Estimated by a model fitted to DFT

## anatase (TiO$_{2}$), strontium–carbon complex (Sr$_\text{Ti}$–C$_\text{O}$)
estimated HSE results
remark: shallow levels aren't counted
charge-state transition level (+2/+4) referenced to the VBM: 2.75 eV

## fluorite CeO$_{2}$, vanadium interstitial defect neighboring a nickel interstitial defect
ML-estimated HSE results
binding energy of the complex for Ni$_\text{i}^{+1}$ + vanadium$_\text{i}^{+3}$ -> (Ni$_\text{i}$–vanadium$_\text{i}$)$^{+4}$ (positive if bound): -0.1 eV

## wurtzite AlN, silicon–gallium complex (Si$_\text{N}$–Ga$_\text{Al}$)
ML-HSE results
binding energy of the complex for Fermi energy at the conduction band edge (positive if bound): 0.38 eV

## theta-Al$_{2}$O$_{3}$, hydrogen–phosphorus complex (H$_\text{i}$–P$_\text{O}$)
estimated HSE results
remark: shallow levels aren't counted
charge-state transition level (-2/0) referenced to the VBM: 5.54 eV

## α-quartz SiO2 (space group P3221), Zn on Si's site next to interstitial N
ML-estimated HSE results
binding energy of the complex for Zn$_\text{Si}^{-1}$ + N$_\text{i}^{0}$ -> (Zn$_\text{Si}$–N$_\text{i}$)$^{-1}$ (positive if bound): 3.15 eV

## monoclinic ZrO2 (space group P21/c), Si on O's site next to interstitial Fe
surrogate HSE results
binding energy of the complex for Si$_\text{O}^{+6}$ + Fe$_\text{i}^{+1}$ -> (Si$_\text{O}$–Fe$_\text{i}$)$^{+7}$ (positive if bound): -0.6 eV

## zinc-blende InP, lithium–silver complex (Li$_\text{In}$–Ag$_\text{In}$)
estimated HSE results
remark: shallow levels aren't counted
charge-state transition level (-3/-2) referenced to the VBM: 0.88 eV

## baddeleyite-type HfO$_{2}$, fluorine–chromium complex (F$_\text{i}$–Cr$_\text{i}$)
surrogate HSE results
binding energy of the complex for Cr$_\text{i}^{+3}$ + F$_\text{i}^{-1}$ -> (Cr$_\text{i}$–F$_\text{i}$)$^{+2}$ (positive if bound): 1.09 eV